Estimates, from a fitted model

# ML-estimated bandgap [electronvolts]; ML-estimated Debye temperature Θ_D [K]
Li2.5Na0.5NbO4: 4.46 546
Te3Se4Br: 1.24 154
Cs2NaCrCl6: 2.92 201
Fe₃As₂O₉: 1.33 451
Ba₃Se₃ClO₈: 4.49 255
Ag9F9S4: 2.34 167
Hg₂Zn₂PtO₆: 2.04 241
Ge₀.₅Sn₀.₅O₂: 3.98 614